Learned estimates of DFT results for possibly hypothetical materials

Calculations on the Al$_{0.7}$Si$_{0.3}$O$_{1.2}$N$_{0.3}$/silicon insulator-semiconductor interface with ML-r²SCAN with hybrid band edges (remark: a learned potential made the glass; this method failed a lab check) yield an electron barrier of 1.60 eV.